Estimates, from a fitted model

Each compound, then its ML-estimated atomic volume [Å³]
Rb3Na3Sn3PbF22 = 16.1
Rb2TlVF6 = 18.1
Bi2Sr4S7 = 26
ScFe = 16.3
PdGa8H6O2Cl2 = 15.8
SrSnGe2O7 = 13.9
BaYAlO4 = 14.4
Yb3FeO = 21
Mo7Ta3 = 16.3
GdMnTlS3 = 24
H13N17 = 9.6
Cr7Sb3 = 15.9
V4Sn(SeO)4 = 15.9
Tm2Pd2O7 = 11.4
La4Ir6S19 = 19.7
AuGd0.9Ho0.1 [Cmcm] = 23
Ba2CO4 = 16.7
KCd4Re9P15 = 17.3
IBr3 = 35
SrLa2CuO5 = 14.4
Tm6AlO12 [R-3] = 13.4
Be3Li4P3BrO12 = 11.3
CeAuSe = 25
Ce2Ti4Cl2O11 = 14.0